These calculated values have been blurred a little, so none is exact

- alpha-Al2O3, magnesium atom occupying an aluminum site paired with a V_Al vacancy: approximate HSE06 (remark: Mg_Al–v_Al(0) can rearrange into a lower defect; Mg_Al–v_Al can rearrange into a lower defect) position of the 0/-1 level above the VBM 2.27 eV
- wurtzite AlN, O_N-V_N pair: approximate HSE06 (0/-1) level measured from the valence band maximum 4.65 eV
- monoclinic ZrO2, Cl occupying one O site directly beside an empty O lattice site: approximate HSE06 E(-1/-2) − E_VBM 4.83 eV
- monoclinic HfO2, W_Hf-V_O pair: approximate HSE06 position of the 0/-1 level above the VBM 4.04 eV